| compound | symmetry | method | estimated VBM–CBM gap [eV] |
|---|---|---|---|
| C6HfSb14Sc5 | P-3m1, #164 | ML-DFT-HSE06 | 0.00 |